YPt₂(100) grown on LuPd(110) | ML-r2SCAN+rVV10 (remark: this method failed a lab check) | work of separation: 2.91 J/m²
P-421c Pd4S(100) on I-42d CuAlTe2(001) | ML-r2SCAN+rVV10 (remark: this method failed a lab check) | work of separation: 2.39 J/m²
Fdd2 Ba3P4(010) on P-4m2 InGaP2(100) [zincblende (110)] | ML-r2SCAN+rVV10 (remark: this method failed a lab check) | work of separation: 0.81 J/m²
ThRh₃(100) grown on Ni₃Sn₄(001) | ML-r2SCAN+rVV10 (remark: this method failed a lab check) | work of separation: 3.84 J/m²
Pm-3m LaPb3(100) on P42/nmc HfO2(001), fit 3 | ML-r2SCAN+rVV10 (remark: this method failed a lab check) | work of separation: 1.23 J/m²
Fm-3m Mg2Sn(111) on Fd-3m CoAl2O4(100), fit 2 | ML-r2SCAN+rVV10 (remark: this method failed a lab check) | work of separation: 1.85 J/m²
xenon difluoride (101) grown on ZrCoBi(100), coincidence cell 2 | ML-r2SCAN+rVV10 (remark: this method failed a lab check) | work of separation: 3.37 J/m²
P4/nmm TaMoN(001) on R3m GeTe(11-20) | ML-r2SCAN+rVV10 (remark: this method failed a lab check) | work of separation: 1.06 J/m²